C₃₀H₂₂Cl₂N₂O₄Si (P-1, triclinic); ML-r²SCAN+rVV10; mean electron mass: 9.0 electron masses
Mg₇O₃₂SrZn₂₄ (R-3, rhombohedral); ML-r²SCAN; mean electron mass: 0.28 electron masses
O₁₃S₃SeTi (P1, triclinic); ML-r²SCAN+rVV10; mean electron mass: 7.2 electron masses
CuScSe₃Sr (P2₁/m, monoclinic); ML-r²SCAN+rVV10; mean electron mass: 0.55 electron masses
GeO₄Po (I4₁/a, tetragonal); ML-r²SCAN; mean electron mass: 0.80 electron masses
Cl₆In₄O (P6₃mc, hexagonal); ML-r²SCAN; mean electron mass: 0.80 electron masses
zinc molybdenum oxide (C2/c, monoclinic); ML-r²SCAN+rVV10; mean electron mass: 2.43 electron masses
CaMg₁₄O₁₆Zn (P4/mmm, tetragonal); ML-r²SCAN; mean electron mass: 0.37 electron masses
Fe₃O₁₄RbSbTiU (P-1, triclinic); ML-r²SCAN; mean electron mass: 6.1 electron masses
KLaSe₂ (R-3, rhombohedral); ML-r²SCAN+rVV10; mean electron mass: 0.85 electron masses
AsP₃Si₂Zn₂ (C2, monoclinic); ML-r²SCAN; mean electron mass: 0.38 electron masses
Cu5In2Al3O10 (C2/m); ML-r²SCAN; mean electron mass: 0.65 electron masses